Estimated by a model fitted to DFT

Task: estimate the surrogate r2SCAN+rVV10 result for the Nb₃Sn (100)/YGa₂ (0001) interface.
Answer: interfacial work of separation 2.94 J m⁻²

Task: estimate the surrogate r2SCAN+rVV10 result for the Mo₅Ge₃ (100)/LaBO₃ (101) interface (remark: this method failed a lab check: work of separation).
Answer: interfacial work of separation 1.23 J m⁻²

Task: estimate the surrogate r2SCAN+rVV10 result for the NiSb (101̄1)/LaCuO₂ (011̄2) interface (remark: this method failed a lab check: work of separation).
Answer: interfacial work of separation 1.44 J m⁻²

Q: What does surrogate r2SCAN+rVV10 give for Pm-3m TmAu(111) on Cmcm YSi(010)?
A: The interfacial work of separation is 2.15 J m⁻².

Q: What does surrogate r2SCAN+rVV10 give for polar orthorhombic hafnia-structured HfO₂ (100) covered by Sb (0001) (remark: this method failed a lab check: a work of adhesion's change between two substrates)?
A: The interfacial work of separation is 0.36 J m⁻².

Q: What does surrogate r2SCAN+rVV10 give for the ZrSi₂ (021)/YGa₂ (0001) interface?
A: The interfacial work of separation is 2.67 J m⁻².

Q: What does surrogate r2SCAN+rVV10 give for C2/c CaGa4O7(100) on C2/m Al2O3(100)?
A: The interfacial work of separation is 1.53 J m⁻².

Task: estimate the surrogate r2SCAN+rVV10 result for the Cu₃Al (100)/ScAlN₂ (010) [wurtzite (10-10)] interface (remark: this method failed a lab check: work of separation).
Answer: interfacial work of separation 2.21 J m⁻²

Task: estimate the surrogate r2SCAN+rVV10 result for the Co₂MnSi (110)/hexagonal BN (0001) interface (remark: this method failed a lab check: work of separation).
Answer: interfacial work of separation 0.42 J m⁻²

Task: estimate the surrogate r2SCAN+rVV10 result for Cmcm V2B3(010) on I4/mmm TaNi2(001).
Answer: interfacial work of separation 5.05 J m⁻²

Q: What does surrogate r2SCAN+rVV10 give for the Nb₃Pt (110)/Ba₃MgNb₂O₉ (112̄0) interface (remark: this method failed a lab check: work of separation)?
A: The interfacial work of separation is 2.49 J m⁻².

Task: estimate the surrogate r2SCAN+rVV10 result for the Cu (110)/RbHoSe₂ (101̄4) interface (remark: this method failed a lab check: work of separation).
Answer: interfacial work of separation 1.07 J m⁻²

Q: What does surrogate r2SCAN+rVV10 give for Fm-3m LaTe(100) on C2/c Y2SiO5(10-1) (remark: this method failed a lab check: work of separation)?
A: The interfacial work of separation is 1.19 J m⁻².

Task: estimate the surrogate r2SCAN+rVV10 result for the hexagonal MoTe₂ (0001)/ZnSiO₃ (010) interface.
Answer: interfacial work of separation 0.31 J m⁻²

Task: estimate the surrogate r2SCAN+rVV10 result for Fm-3m NiO(100) on R-3m CuGaO2(01-12).
Answer: interfacial work of separation 1.85 J m⁻²

Task: estimate the surrogate r2SCAN+rVV10 result for the Cu₂SnTe₃ (101)/RbN₃ (100) interface (remark: this method failed a lab check: work of separation).
Answer: interfacial work of separation 0.33 J m⁻²